Surrogate-model predictions

L12 NbIr$_3$ (100)/cubic CaF$_2$ (111) / ML-predicted r²SCAN+rVV10 (remark: this method failed a lab check: work of separation) / ideal work of separation 0.8 J m-2
rhombohedral RbLaSe$_2$ (0001)/4H-CdBr$_2$ (0001) / ML-predicted r²SCAN+rVV10 / ideal work of separation 0.13 J m-2
P-421m BaS3(100) on R-3m KYS2(0001) / ML-predicted r²SCAN+rVV10 / ideal work of separation 0.46 J m-2
bcc Mo (100)/cubic V$_3$Sn (100) / ML-predicted r²SCAN+rVV10 / ideal work of separation 5.2 J m-2
Fm-3m InTe(110) on I-42d CuAlTe2(001) / ML-predicted r²SCAN+rVV10 (remark: this method failed a lab check: work of separation) / ideal work of separation 0.44 J m-2
Fd-3m YIr2(100) on I41md NbP(001) / ML-predicted r²SCAN+rVV10 / ideal work of separation 4.14 J m-2
L12 HfIr$_3$ (111)/tetragonal MnAl (001) / ML-predicted r²SCAN+rVV10 / ideal work of separation 4.65 J m-2
cubic MgSe (100)/cubic Rb$_2$Se (110) / ML-predicted r²SCAN+rVV10 / ideal work of separation 0.47 J m-2